Machine-learning estimates, not calculations

ML-predicted r²SCAN+rVV10 gives Cmc21 Sr2Nb2O7 (010) on top of F-43m ZnSe (110) an ideal work of separation (W_sep) of 0.77 J m⁻².
ML-predicted r²SCAN+rVV10 predicts that I4/mmm Bi2O2Se (101) on top of I4/mcm RbN3 (101) has an ideal work of separation (W_sep) of 0.38 J m⁻².
ML-predicted r²SCAN+rVV10 gives Fm-3m Ir(111) on Fm-3m Pb(110) an ideal work of separation (W_sep) of 2.49 J m⁻².
ML-predicted r²SCAN+rVV10 gives Pm-3m ErMg (110) on top of P-4m2 AlInP2 (100) [zincblende (110)] (remark: this method failed a lab check: work of separation) an ideal work of separation (W_sep) of 2.13 J m⁻².
ML-predicted r²SCAN+rVV10 gives P63/mmc C (0001) on top of F-43m ZnTe (111)B (remark: this method failed a lab check: work of separation) an ideal work of separation (W_sep) of 0.2 J m⁻².
ML-predicted r²SCAN+rVV10 predicts that R-3 MgPSe3 (0001) on top of C2/m AlNbO4 (001) has an ideal work of separation (W_sep) of 0.24 J m⁻².
ML-predicted r²SCAN+rVV10 predicts that Pm-3n Mo3Ga (111) on top of I41/a HfGeO4 (112) (remark: this method failed a lab check: work of separation) has an ideal work of separation (W_sep) of 2.63 J m⁻².
ML-predicted r²SCAN+rVV10 gives Fm-3m KH (100) on top of P63mc ZnS (10-10) [4H polytype] an ideal work of separation (W_sep) of 0.81 J m⁻².